{"compound": "Zr5In5Cu2Zn8", "space_group": "P-62m", "system": "(11-21) surface plane", "method": "ML-r²SCAN", "surface energy [J/m2]": 1.38}